Estimates for ideal, clean interfaces

## tetragonal Zr₃Te(110)/orthorhombic potassium niobate (010) interface
ML-predicted r²SCAN+rVV10 results
remark: this method failed a lab check: work of separation
work of separation: 1.89 J/m²

## P21/m PbTi3O7(100) on Fm-3m SrO(100)
ML-predicted r²SCAN+rVV10 results
work of separation: 1.18 J/m²

## Pbam Ti9Se2(010) on R-3m BaNiF6(10-10)
ML-predicted r²SCAN+rVV10 results
remark: this method failed a lab check: work of separation
work of separation: 4.1 J/m²

## α-GaGeTe(0001)/hexagonal indium nitride (0001)A interface
ML-predicted r²SCAN+rVV10 results
work of separation: 0.53 J/m²

## cubic barium stannate (110)/orthorhombic scandium(III) telluride (001) interface
ML-predicted r²SCAN+rVV10 results
work of separation: 1.44 J/m²

## titanium disilicide (111) [Fddd]/orthorhombic diniobium carbide (100) interface
ML-predicted r²SCAN+rVV10 results
work of separation: 3.76 J/m²

## hexagonal YCu₅(101̄0)/body-centered tetragonal indium(110) interface
ML-predicted r²SCAN+rVV10 results
work of separation: 2.01 J/m²

## Fm-3m Co2MnGe(111) on P213 PtAl(100)
ML-predicted r²SCAN+rVV10 results
work of separation: 3.7 J/m²